- Cd(0001) on Sn-ended CaSnO3(010) (orthorhombic perovskite structure): ML-r2SCAN+rVV10 with HSE06 band edges barrier height Φ$_{Bn}$ 1.1 eV
- Ti (0001) on CaZrO$_{3}$ (001): ML-r2SCAN+rVV10 with HSE06 band edges barrier height Φ$_{Bn}$ 0.8 eV
- Ir (111) on ZnAl$_{2}$O$_{4}$ (001): ML-r2SCAN+rVV10 with HSE06 band edges barrier height Φ$_{Bn}$ 3.1 eV
- Rh (111) on MgCO$_{3}$ (10$\bar{1}$4): ML-r2SCAN+rVV10 with HSE06 band edges barrier height Φ$_{Bn}$ 3.0 eV
- Pt (111) on BaO (001): ML-r2SCAN+rVV10 with HSE06 band edges barrier height Φ$_{Bn}$ 2.1 eV
- NiAl (110) on CaMoO$_{4}$ (112): ML-r2SCAN+rVV10 with HSE06 band edges barrier height Φ$_{Bn}$ 0.6 eV
- Zr (0001) on Ta$_{2}$O$_{5}$ (110): ML-r2SCAN+rVV10 with HSE06 band edges barrier height Φ$_{Bn}$ 0.6 eV
- Fe (110) on polar orthorhombic hafnia-structured ZrO$_{2}$ (210): ML-r2SCAN+rVV10 with HSE06 band edges barrier height Φ$_{Bn}$ 1.7 eV
- W (110) on Sn-terminated CaSnO$_{3}$ (010): ML-r2SCAN+rVV10 with HSE06 band edges barrier height Φ$_{Bn}$ 0.8 eV
- Ag(001) on SiO2(101) (α-cristobalite structure): ML-r2SCAN+rVV10 with HSE06 band edges barrier height Φ$_{Bn}$ 3.4 eV
- Pt (001) on LaInO$_{3}$ (100): ML-r2SCAN+rVV10 with HSE06 band edges barrier height Φ$_{Bn}$ 2.0 eV
- Tl(0001) on Hf-ended SrHfO3(101) (orthorhombic perovskite structure): ML-r2SCAN+rVV10 with HSE06 band edges barrier height Φ$_{Bn}$ 2.4 eV
- Pt(001) on LiYF4(112) (scheelite structure): ML-r2SCAN+rVV10 with HSE06 band edges barrier height Φ$_{Bn}$ 5.1 eV
- Ta (110) on NaTaO$_{3}$ (001): ML-r2SCAN+rVV10 with HSE06 band edges barrier height Φ$_{Bn}$ 0.0 eV
- Pd (001) on Li$_{2}$O (111): ML-r2SCAN+rVV10 with HSE06 band edges barrier height Φ$_{Bn}$ 4.7 eV
- Mo (110) on Pb-terminated PbTiO$_{3}$ (100): ML-r2SCAN+rVV10 with HSE06 band edges barrier height Φ$_{Bn}$ 0.7 eV
- CuZn(110) on TiO2-ended SrTiO3(001) (cubic perovskite structure): ML-r2SCAN+rVV10 with HSE06 band edges barrier height Φ$_{Bn}$ 0.3 eV
- Cd (0001) on ScN (001): ML-r2SCAN+rVV10 with HSE06 band edges barrier height Φ$_{Bn}$ -0.2 eV
- Sc (0001) on zinc blende-structured BN (110): ML-r2SCAN+rVV10 with HSE06 band edges barrier height Φ$_{Bn}$ 3.1 eV
- Ni (001) on CdF$_{2}$ (110): ML-r2SCAN+rVV10 with HSE06 band edges barrier height Φ$_{Bn}$ 0.5 eV
- Tl (0001) on BaO-terminated BaTiO$_{3}$ (001): ML-r2SCAN+rVV10 with HSE06 band edges barrier height Φ$_{Bn}$ 1.5 eV
- Rh (111) on polar orthorhombic hafnia-structured ZrO$_{2}$ (110): ML-r2SCAN+rVV10 with HSE06 band edges barrier height Φ$_{Bn}$ 2.6 eV
- Ta (110) on BaO (001): ML-r2SCAN+rVV10 with HSE06 band edges barrier height Φ$_{Bn}$ -0.1 eV
- Pd (111) on Nb$_{2}$O$_{5}$ (111): ML-r2SCAN+rVV10 with HSE06 band edges barrier height Φ$_{Bn}$ 1.0 eV
- Ag (001) on ZrO2-terminated BaZrO$_{3}$ (001): ML-r2SCAN+rVV10 with HSE06 band edges barrier height Φ$_{Bn}$ 1.6 eV
- Ga (010) on BaSO$_{4}$ (100): ML-r2SCAN+rVV10 with HSE06 band edges barrier height Φ$_{Bn}$ 3.2 eV
- CuPd (110) on TiO2-terminated SrTiO$_{3}$ (001): ML-r2SCAN+rVV10 with HSE06 band edges barrier height Φ$_{Bn}$ 0.5 eV
- Cr(110) on ScN(001) (rock salt structure): ML-r2SCAN+rVV10 with HSE06 band edges barrier height Φ$_{Bn}$ -0.4 eV
- Ti (0001) on Sc$_{2}$O$_{3}$ (110): ML-r2SCAN+rVV10 with HSE06 band edges barrier height Φ$_{Bn}$ 1.1 eV
- Bi (0001) on α-silicon nitride-structured Si$_{3}$N$_{4}$ (0001): ML-r2SCAN+rVV10 with HSE06 band edges barrier height Φ$_{Bn}$ 4.0 eV
- Sb(0001) on Hf-ended SrHfO3(010) (orthorhombic perovskite structure): ML-r2SCAN+rVV10 with HSE06 band edges barrier height Φ$_{Bn}$ 3.4 eV
- Ni (001) on corundum-structured In$_{2}$O$_{3}$ (11$\bar{2}$0): ML-r2SCAN+rVV10 with HSE06 band edges barrier height Φ$_{Bn}$ -0.5 eV